{"formula": "B1 La1 O6 Ru1 Sr1", "sg": "Pc, #7", "xc": "ML-hybrid DFT (HSE06)", "predicted band gap E_g [eV]": 1.66}
{"formula": "CuSn3", "sg": "P6/mmm", "xc": "ML-r2SCAN+rVV10", "enthalpy of formation [eV atom⁻¹]": 0.15}
{"formula": "hexagonal C (0001)/ScAuSn (110) contact", "xc": "ML-r2SCAN+rVV10 with HSE06 band edges", "remark": "this method failed a lab check", "n-SBH [eV]": 0.27}
{"formula": "lanthanum dichloride (LaCl₂)", "sg": "Fm-3m, #225", "xc": "ML-DFT (r2SCAN)", "remark": "without LO-TO splitting", "maximum zone-center phonon frequency (no LO-TO splitting) [cm^-1]": 191}
{"formula": "Ba5La3Te8", "sg": "R-3m", "xc": "ML-DFT (r2SCAN)", "bulk elastic modulus [GPa]": 40.1}
{"formula": "Tl₃In₂Cu₅O₅ (thallium indium copper oxide)", "sg": "P-1, #2", "xc": "ML-r2SCAN+U", "shear elastic modulus [GPa]": 11.7}
{"formula": "Y3Zn2In3", "sg": "Cmcm", "xc": "ML-DFT (r2SCAN)", "bulk elastic modulus [GPa]": 68}
{"formula": "YLuO₃/PbTiO₃ heterojunction on YLuO₃(001)", "xc": "an ML model of a dielectric-dependent hybrid+SOC", "remark": "this method failed a lab check", "VBO (YLuO₃ relative to PbTiO₃) [eV]": -0.71}